In place of calculations or measurements, all entries below give a machine-learned model's estimate of what the named method would yield. Some random noise has been added.

Checked the estimated r2SCAN impurity-modified work of separation for Ag(111) on FeB-type HfSi(111) with a sheet density of 6.2e14 C atoms per cm² where the two meet (remark: not checked against measurements) and got 1.29 J/m².
The table lists the estimated r2SCAN minimum segregation energy (interface minus semiconductor interior, at the most favourable site) for an interface between Gd3Si5 and Ge(111) containing one Zr atom in an interstitial position (remark: an idealized interface) as -2.8 eV.
With the estimated r2SCAN+rVV10 functional, the relaxed work of separation (cost per unit area of detaching the film, with the impurity on the more favourable face) for Cu(001) on rock salt-type TiC(110) with 1/3 ML of Si between them (remark: this method has passed no lab check, and failed one on pairs that react) works out to 2.79 J/m².
[estimated HSE06] The binding energy (separated minus paired, all defects neutral) for Ni on the B sublattice paired with a single Cu interstitial at nearest-neighbour distance in BAs (F-43m) is about 1.3 eV.
